Machine-learning estimates, not calculations

fcc Pt(110) grown on rhombohedral NiS(022̄1)
functional: surrogate r2SCAN+rVV10
interfacial work of separation: 2.7 J/m^2